Approximate values from a learned model for possibly hypothetical materials (not simulated directly):

Formula; Symmetry; Functional; Incompressibility [GPa]
Ba2BIr3Si4; P-4m2; ML-r²SCAN; 109
Ti30Cr3Ga4Bi3Sb16; P-4, tetragonal; ML-PBEsol; 116
WCo5Pt6; Cmmm, orthorhombic; ML-r²SCAN; 238
Ta3Ir3Bi2; P2_1/m, monoclinic; ML-r²SCAN; 71